| crystal | method | shortest interatomic distance across the interface [Å] |
|---|---|---|
| YCuS2(001) covered by Co2B(110) | ML-r2SCAN+rVV10 | 2.18 |
| BaNbO3(110) covered by NiAl(110) | ML-r2SCAN+rVV10 | 1.83 |
| Pbam Pb3O4(100) on F-43m BAs(110) | ML-r2SCAN+rVV10 | 1.36 |
| ZrGe2(021) covered by PtAs2(110), coincidence cell 4 | ML-r2SCAN+rVV10 | 2.38 |
| ZnTe(100) covered by Sc3InN(100) | ML-r2SCAN+rVV10 | 2.34 |
| PaAs2(001) covered by LiPb(10-11) | ML-r2SCAN+rVV10 | 2.65 |
| rhombohedral GeTe(11-20) covered by Cu3Sn(100) | ML-r2SCAN+rVV10 | 2.46 |
| AlTi4N3(0001) covered by Li2Se(111) | ML-r2SCAN+rVV10 | 2.53 |